Estimated by a model fitted to DFT

With surrogate HSE06, we obtain for potassium on the tin site complexed with interstitial vanadium in α-SnO a binding energy (positive if they attract) (K_Sn(-1) + vanadium_i(+3) → K_Sn–vanadium_i(+2)) of 0.95 eV.